Estimated by a model fitted to DFT

Bi2Te3 (0001)/WO3 (001) interface by surrogate r2SCAN+rVV10 → work of separation 0.24 J/m²
Pt (100)/TiH2 (112) interface by surrogate r2SCAN+rVV10 → work of separation 3.83 J/m²
InPS4 (100)/B6O (10-11) interface by surrogate r2SCAN+rVV10 → work of separation 2.08 J/m²
Cr(110) on TiAl-ended Ti3AlC(001) (antiperovskite structure) by surrogate r2SCAN+rVV10 (remark: this method has passed no lab check, and failed one on pairs that react) → work of separation 3.33 J/m²
As (0001)/hexagonal GaN (0001)A interface by surrogate r2SCAN+rVV10 (remark: this method failed a lab check: work of separation) → work of separation 1.52 J/m²
SnF3 (100)/CuPN2 (101) interface by surrogate r2SCAN+rVV10 → work of separation 0.81 J/m²
BeAl2O4 (101) covered by Pt (111) by surrogate r2SCAN+rVV10 (remark: this method failed a lab check: a work of adhesion's change between two substrates) → work of separation 1.43 J/m²
Ba(110) on Ta2C(0001) (anti-CdI2 structure) by surrogate r2SCAN+rVV10 (remark: this method has passed no lab check, and failed one on pairs that react) → work of separation 1.88 J/m²
Pnma LaLuO3(001) on F-43m InAs(110) by surrogate r2SCAN+rVV10 → work of separation 1.28 J/m²
MoO2 (100) covered by Os (0001) by surrogate r2SCAN+rVV10 (remark: this method has passed no lab check, and failed one on pairs that react) → work of separation 2.13 J/m²
LaNi2 (111)/HoTe (100) interface by surrogate r2SCAN+rVV10 → work of separation 1.53 J/m²
TiTc (110)/ScB12 (110) interface by surrogate r2SCAN+rVV10 → work of separation 5.53 J/m²
Ir4Si5 (100)/BaSnF6 (11-20) interface by surrogate r2SCAN+rVV10 (remark: this method failed a lab check: work of separation) → work of separation 0.45 J/m²
Cu2CdGeTe4 (103)/rhombohedral GeTe (11-20) interface by surrogate r2SCAN+rVV10 → work of separation 0.41 J/m²
P63/mcm Sc5Si3(0001) on P63/mmc NiSb(0001) by surrogate r2SCAN+rVV10 → work of separation 3.35 J/m²
WN (10-10)/AcH2 (110) interface by surrogate r2SCAN+rVV10 → work of separation 1.85 J/m²
I4/mmm NbGa3(101) on F-43m ZnS(100) by surrogate r2SCAN+rVV10 (remark: this method failed a lab check: work of separation) → work of separation 1.21 J/m²
VB2 (10-12)/cubic CsPbBr3 (100) interface by surrogate r2SCAN+rVV10 (remark: this method failed a lab check: work of separation) → work of separation 1.53 J/m²
YTaO4 (010) covered by Nb (110) by surrogate r2SCAN+rVV10 (remark: this method failed a lab check: a work of adhesion's change between two substrates) → work of separation 1.53 J/m²
Pm-3m SrTl(100) on F-43m CdS(110) by surrogate r2SCAN+rVV10 (remark: this method failed a lab check: work of separation) → work of separation 1.17 J/m²
monoclinic MoO2 (010)/MnPt (101) interface by surrogate r2SCAN+rVV10 → work of separation 1.92 J/m²
Ba4As2O (001)/Ca2ZnN2 (001) interface by surrogate r2SCAN+rVV10 → work of separation 0.67 J/m²
V-terminated VB2 (0001) covered by La (001) by surrogate r2SCAN+rVV10 (remark: this method has passed no lab check, and failed one on pairs that react) → work of separation 2.83 J/m²
I-4 Ni3P(110) on P21/m HfS3(001) by surrogate r2SCAN+rVV10 (remark: this method failed a lab check: work of separation) → work of separation 0.84 J/m²
P63/mmc Pt2Si3(0001) on Pnma SrY2O4(100) by surrogate r2SCAN+rVV10 (remark: this method failed a lab check: work of separation) → work of separation 1.3 J/m²
tetragonal YSi2 (001)/hexagonal Co (0001) interface by surrogate r2SCAN+rVV10 → work of separation 3.37 J/m²
YMg (110)/Pd (110) interface by surrogate r2SCAN+rVV10 → work of separation 4.54 J/m²
AcH2 (110)/monoclinic Ga2O3 (100) interface by surrogate r2SCAN+rVV10 (remark: this method failed a lab check: work of separation) → work of separation 1.16 J/m²
CuAu3 (110)/MnIr (110) interface by surrogate r2SCAN+rVV10 → work of separation 3.6 J/m²
Y5Si3 (10-10)/Ti (0001) interface by surrogate r2SCAN+rVV10 → work of separation 3.26 J/m²
rutile-structured TiO2 (100) covered by Ba (110) by surrogate r2SCAN+rVV10 (remark: this method failed a lab check: a work of adhesion's change between two substrates) → work of separation 1.74 J/m²
Fm-3m ZrC(100) on I-42d ZnSnAs2(110) by surrogate r2SCAN+rVV10 (remark: this method failed a lab check: work of separation) → work of separation 1.03 J/m²